Rough figures, taken from calculations and perturbed at random

crystal; space group; system; theory; result
monoclinic HfO2; P21/c; C-on-O substitution next to interstitial H; approximate HSE06; complex binding energy for total charge +3 0.91 eV
wurtzite GaN; -; single Li interstitial immediately neighbouring one Fe atom in place of a host Ga atom; approximate HSE06; pair binding energy at total charge 0 0.76 eV
α-quartz SiO2; P3221; complex of one Na atom in an interstitial position and Ge on the Si sublattice at nearest-neighbour separation; approximate HSE06; binding energy with pair and constituents neutral 1.31 eV
diamond cubic Si; Fd-3m; As on Si's site next to interstitial C; approximate HSE06; pair binding energy at total charge 0 0.35 eV
alpha-Al2O3; R-3c; La on Al's site next to Ti on Al's site; approximate HSE06; binding energy for La_Al(+1) + Ti_Al(+1) → La_Al–Ti_Al(+2) -0.14 eV
4H-SiC; P63mc; complex of substitutional Al on the Si sublattice and substitutional Cl on the C sublattice; approximate HSE06; charge-conserving binding energy for Al_Si(-1) + Cl_C(+2) → Al_Si–Cl_C(+1) 1.37 eV
periclase (MgO); -; Ti substituting for Mg paired with a single H interstitial at nearest-neighbour distance; approximate HSE06; energy gain upon Ti_Mg(0) + H_i(+1) → Ti_Mg–H_i(+1) 1.06 eV
β-Ga2O3; -; nearest-neighbor pair of a Sn_Ga substitution and C substituting for O; approximate HSE06; binding energy (positive if they attract) (between neutral defects) 1.3 eV